ML estimates for real and hypothetical materials (not simulated directly)

amorphous Si76Mo24 oxynitride with 43% N by ML-r²SCAN+rVV10 (remark: a learned potential made the glass) → density 3.4 g/cc
amorphous Zr56Nb30N14 by ML-DFT (r2SCAN) (remark: a learned potential made the glass) → density 7.0 g/cc
amorphous aluminum silicon zirconium boron oxide (Al0.44Si0.32Zr0.19B0.05O1.755) by ML-r²SCAN+rVV10 (remark: a learned potential made the glass) → density 3.2 g/cc
amorphous Zr-Fe (24 at.% Fe, balance Zr) by ML-DFT (r2SCAN) (remark: a learned potential made the glass) → density 6.8 g/cc
amorphous Si71B29 oxynitride with 25% N by ML-r²SCAN+rVV10 (remark: a learned potential made the glass) → density 2.3 g/cc
amorphous Te-In-Sb (11 at.% In and 11 at.% Sb, balance Te) by ML-r²SCAN+rVV10 (remark: a learned potential made the glass) → density 5.8 g/cc
amorphous Mo-Ti-Si-N (25 at.% Ti, 12 at.% Si and 5 at.% N, balance Mo) by ML-DFT (r2SCAN) (remark: a learned potential made the glass) → density 7.8 g/cc
amorphous Mo-Ti-Y (32 at.% Ti and 11 at.% Y, balance Mo) by ML-DFT (r2SCAN) (remark: a learned potential made the glass) → density 7.4 g/cc
amorphous strontium silicon aluminum oxide (Sr0.4Si0.34Al0.26O1.47) by ML-r²SCAN+rVV10 (remark: a learned potential made the glass) → density 3.4 g/cc
amorphous titanium aluminum silicon oxide (Ti0.39Al0.32Si0.29O1.84) by ML-r²SCAN+rVV10 (remark: a learned potential made the glass) → density 3.1 g/cc
amorphous zinc aluminum silicon magnesium oxide (Zn0.56Al0.17Si0.16Mg0.11O1.245) by ML-r²SCAN+rVV10 (remark: a learned potential made the glass) → density 4.2 g/cc
amorphous Ge-Sb-As (35 at.% Sb and 23 at.% As, balance Ge) by ML-r²SCAN+rVV10 (remark: a learned potential made the glass) → density 5.6 g/cc
amorphous Ge18Se53Te18Sb11 by ML-r²SCAN+rVV10 (remark: a learned potential made the glass) → density 4.7 g/cc
amorphous Si23.9Mg16.6O49.3N10.1 by ML-r²SCAN+rVV10 (remark: a learned potential made the glass) → density 2.8 g/cc
amorphous tantalum titanium bismuth oxide (Ta0.46Ti0.37Bi0.17O2.145) by ML-r²SCAN+rVV10 (remark: a learned potential made the glass) → density 6.8 g/cc
amorphous zinc tin niobium oxide (Zn0.59Sn0.24Nb0.17O1.495) by ML-r²SCAN+rVV10 (remark: a learned potential made the glass) → density 5.8 g/cc